Estimates, from a fitted model

Table. ML-estimated band gap [electronvolts].
Ga0.96In0.04As0.134Sb0.866 0.63
Rb3Ga4Ag17Te7S9 1.36
RbTl3Se5 1.24
Cu0.85Ca0.15TiO3 1.64
magnesium indium telluride (MgIn2Te4) 1.56
Cs3Ga3RuS8 1.82
Fe(BiO3)2 1.15
Ca2LiCN2Br3 4.76
EuMnH9 [P63/mmc, #194] 2.30
Li2CaBr2O7 5.27
Ba1.84Sr0.16As2Se5 1.52
Cu3In2(AsO4)4 [P21/c, #14] 2.81
Be0.01Mg0.99As2 1.55
NaTiSe0.5O1.5 1.18
In0.91Sn0.09S 1.60
CrS0.9Se0.1Br 1.36